Learned estimates of DFT results for possibly hypothetical materials (not simulated directly).

ML-r2SCAN+rVV10 predicts that N20H42Se2 in P-1, triclinic has a hole effective mass of 12 m_e.
ML-r2SCAN+rVV10 predicts that a (0 0 1)-oriented Cs5NaIn2Bi2As2 surface in C2/m, monoclinic has a specific surface energy of 0.2 J/m2.
ML-DFT-r2SCAN gives the NiBi2/BeTe(001) interface an interfacial energy of 0.5 J/m2.
ML-DFT-r2SCAN gives CaAg4 in I4/m, tetragonal a shear modulus of 20 GPa.